Output of a DFT surrogate for materials that may not exist (not first-principles results)

ML-r2SCAN with HSE06's shift run on amorphous Se0.67S0.24Mg0.09 (remark: a learned potential made the glass; this method failed a lab check) finished: estimated Tauc gap = 1.7 eV
ML-r2SCAN with HSE06's shift run on amorphous Al0.96Ti0.04Ox (remark: a learned potential made the glass; this method failed a lab check) finished: estimated Tauc gap = 4.4 eV
ML-r2SCAN with HSE06's shift run on amorphous Se0.51S0.19Ag0.17Ge0.13 (remark: a learned potential made the glass; this method failed a lab check) finished: estimated Tauc gap = 1.1 eV
ML-r2SCAN with HSE06's shift run on amorphous Sc0.59Sb0.23S0.13Se0.05 (remark: a learned potential made the glass; this method failed a lab check) finished: estimated Tauc gap = 2.4 eV
ML-r2SCAN with HSE06's shift run on amorphous B0.92Si0.08Ox (remark: a learned potential made the glass; this method failed a lab check) finished: estimated Tauc gap = 8.0 eV
ML-r2SCAN with HSE06's shift run on amorphous Se0.56Ge0.34As0.1 (remark: a learned potential made the glass; this method failed a lab check) finished: estimated Tauc gap = 1.3 eV
ML-r2SCAN with HSE06's shift run on amorphous Sr0.58Nb0.42Ox (remark: a learned potential made the glass; this method failed a lab check) finished: estimated Tauc gap = 4.8 eV
ML-r2SCAN with HSE06's shift run on amorphous Te0.79Sb0.08S0.08Si0.05 (remark: a learned potential made the glass; this method failed a lab check) finished: estimated Tauc gap = 0.6 eV
ML-r2SCAN with HSE06's shift run on amorphous Mg0.77Si0.23Ox (remark: a learned potential made the glass; this method failed a lab check) finished: estimated Tauc gap = 5.0 eV
ML-r2SCAN with HSE06's shift run on amorphous Se0.53As0.18Sb0.15Ti0.14 (remark: a learned potential made the glass; this method failed a lab check) finished: estimated Tauc gap = 1.4 eV
ML-r2SCAN with HSE06's shift run on amorphous Al0.45Si0.4Hf0.12Te0.03Ox (remark: a learned potential made the glass; this method failed a lab check) finished: estimated Tauc gap = 5.7 eV
ML-r2SCAN with HSE06's shift run on amorphous Sb43Ge14S43 (remark: a learned potential made the glass; this method failed a lab check) finished: estimated Tauc gap = 0.7 eV
ML-r2SCAN with HSE06's shift run on amorphous Hf0.65Y0.25Ti0.1Ox (remark: a learned potential made the glass; this method failed a lab check) finished: estimated Tauc gap = 4.5 eV
ML-r2SCAN with HSE06's shift run on amorphous Hf0.87Mg0.1Pb0.03Ox (remark: a learned potential made the glass; this method failed a lab check) finished: estimated Tauc gap = 5.1 eV
ML-r2SCAN with HSE06's shift run on amorphous Ti0.7Y0.3Ox (remark: a learned potential made the glass; this method failed a lab check) finished: estimated Tauc gap = 4.2 eV
ML-r2SCAN with HSE06's shift run on amorphous silicon boron aluminum oxynitride (Si0.64B0.24Al0.12O1.129N0.461) (remark: a learned potential made the glass; this method failed a lab check) finished: estimated Tauc gap = 5.6 eV